Estimates from a network trained on simulations for real and hypothetical materials:

crystal & symmetry & functional & remark & result \\
\hline
TaV2 on top of Ga2AsSb(001) & - & ML-DFT-r2SCAN & - & energy per unit interface area 0.32 J m-2 \\
glassy Si0.59Ti0.37P0.04Ox & - & ML-r²SCAN+rVV10 & a learned potential made the glass & formation energy E_f -3.03 eV atom⁻¹ \\
As2Se3(010)/CdSiN2(010) (Pna2_1) junction & - & ML-r²SCAN+rVV10 & this method failed a lab check & W_sep 0.66 J m-2 \\
Zn2MgTeSe2 & Cmc2_1 & ML-r²SCAN+rVV10 & without LO-TO splitting & top zone-centre optical mode 290 cm⁻¹ \\